Machine-learning estimates for real and hypothetical materials (not simulated directly).

tetragonal YAlSnPd [P-4m2] / ML-DFT-r2SCAN / imaginary dielectric function ε_2 (interband only) at 1.25 eV 23